Estimates for ideal, clean interfaces

| crystal | method | remark | work of separation (WoS) [J/m²] |
|---|---|---|---|
| Pm-3n niobium-germanium(111)/Fm-3m lithium sulfide (111) stack | ML-predicted r²SCAN+rVV10 | this method failed a lab check: work of separation | 1.62 |
| Fm-3m Rb2SnCl6(100) on I4/mmm Ba4As2O(001) | ML-predicted r²SCAN+rVV10 | - | 0.29 |